Approximate values: calculated results with some random noise added.

For Si0.375Ge0.53125Sn0.09375/Ge0.96875Sn0.03125 on Ge(001), the hole barrier from the first layer into the second layer at the approximate HSE06+SOC level of theory is about -0.23 eV.
Note that the approximate HSE06+SOC hole barrier from the first layer into the second layer for ZnO/Mg0.1875Zn0.8125O on ZnO(10−10) (remark: this method failed a lab check: barrier for holes) is about -0.10 eV.
For In0.6875Al0.0625Ga0.25As/InP on InP(001), the approximate HSE06+SOC hole barrier from the first layer into the second layer is 0.7 eV.
[approximate HSE06+SOC] The hole barrier from the first layer into the second layer for the In<sub>0.375</sub>Al<sub>0.625</sub>As<sub>0.25</sub>Sb<sub>0.75</sub>/AlAs<sub>0.25</sub>Sb<sub>0.75</sub> heterojunction (substrate: Al<sub>0.0625</sub>Ga<sub>0.9375</sub>Sb(001)) is about 0.28 eV.
Approximate dielectric-dependent hybrid+SOC | the β-AlGaO<sub>3</sub>/β-Al<sub>1.5</sub>In<sub>0.5</sub>O<sub>3</sub> heterojunction (substrate: β-Al<sub>1.5</sub>In<sub>0.5</sub>O<sub>3</sub>(010)) (remark: this method failed a lab check: barrier for holes) | hole barrier from the first layer into the second layer | about 0.27 eV
In this work, the hole barrier from the first layer into the second layer for the β-Al<sub>0.75</sub>In<sub>0.25</sub>GaO<sub>3</sub>/β-Al<sub>1.5</sub>In<sub>0.25</sub>Ga<sub>0.25</sub>O<sub>3</sub> heterojunction (substrate: β-Ga<sub>2</sub>O<sub>3</sub>(−201)) (remark: this method failed a lab check: barrier for holes) at the approximate dielectric-dependent hybrid+SOC level is 0.2 eV.
For GaAs0.8125Sb0.1875/Zn0.5625Cd0.4375S on Ge(110), we find the approximate HSE06+SOC hole barrier from the first layer into the second layer to be 1.8 eV.
The approximate dielectric-dependent hybrid+SOC data give the hole barrier from the first layer into the second layer for the β-Al<sub>0.25</sub>Ga<sub>1.75</sub>O<sub>3</sub>/β-Al<sub>1.25</sub>Ga<sub>0.75</sub>O<sub>3</sub> heterojunction (substrate: β-Ga<sub>2</sub>O<sub>3</sub>(010)) (remark: this method failed a lab check: barrier for holes) as 0.31 eV.
Estimated hole barrier from the first layer into the second layer for GaSb/GaAs0.125Sb0.875 on InAs(001) (approximate HSE06+SOC): 0.1 eV.
The approximate dielectric-dependent hybrid+SOC result for the hole barrier from the first layer into the second layer of PbTiO3/Ba0.5Sr0.5GeO3 on PbTiO3(001) is 0.94 eV.
Checked the approximate HSE06+SOC hole barrier from the first layer into the second layer for Al0.125Ga0.875As0.375P0.625/In0.25Al0.6875Ga0.0625As0.375P0.625 on GaAs(001) and got 0.48 eV.
The value we adopt for the approximate HSE06+SOC hole barrier from the first layer into the second layer of Hg0.3125Mg0.6875S0.3125Se0.6875/Hg0.375Zn0.625Se on InP(001) is about -0.41 eV.
Note on the β-Ga<sub>2</sub>O<sub>3</sub>/β-Al<sub>0.25</sub>Ga<sub>1.75</sub>O<sub>3</sub> heterojunction (substrate: β-Al<sub>0.25</sub>Ga<sub>1.75</sub>O<sub>3</sub>(001)) (remark: this method failed a lab check: barrier for holes): hole barrier from the first layer into the second layer with approximate dielectric-dependent hybrid+SOC is about 0.03 eV.
